Machine-learning estimates, not calculations

wurtzite gallium(III) nitride (space group P6₃mc, No. 186), Sb-Se pair (SbGa–SeN) by surrogate HSE06 hybrid DFT => E_bind (neutral pair from neutral constituents, energy cost of separating the pair) -0.71 eV
4H-SiC (space group P63mc), Ge on Si's site next to S on Si's site by ML-estimated HSE06 hybrid DFT => E_bind (Ge(Si)× + S(Si)•• ⇌ (Ge(Si)–S(Si))••, energy cost of separating the pair) 0 eV
monoclinic hafnia (space group P2₁/c, No. 14), I-F pair (I(O)–Fᵢ) by ML-predicted HSE06 hybrid DFT => E_bind (neutral pair from neutral constituents, energy cost of separating the pair) 4.86 eV
α-aluminum oxide (space group R3̄c, No. 167), F-Na pair (F(O)–Naᵢ) by ML-HSE06 hybrid DFT => E_bind (F(O)• + Naᵢ• ⇌ (F(O)–Naᵢ)••, energy cost of separating the pair) -0.39 eV